Q: What does ML-DFT-r2SCAN give for BaNa2HfNbAlO8 (R3, no. 146)?
A: The formation energy per atom is -3.02 eV atom⁻¹.

Task: estimate the ML-HSE06 with spin-orbit coupling where it matters, averaged at 300 K, over all directions result for Ca4As2Te (I-42d, no. 122).
Answer: average effective mass of holes with the HSE06 hybrid functional 0.50 m_e

Q: What does ML-r2SCAN with HSE06 band edges give for a native Zn interstitial (Zn(i)) in ZnNiVO4 (C2221, no. 20) (remark: further charges may be stable)?
A: The (+1/0) donor level above the valence band is 2.04 eV.

Q: What does ML-r2SCAN with HSE06 band edges give for the H interstitial (H(i)) in In6WO12 (R-3, no. 148) (at the allowed chemical potentials that minimize its formation energy) (remark: further charges may be stable)?
A: The E_form (EF at midgap) is -0.37 eV.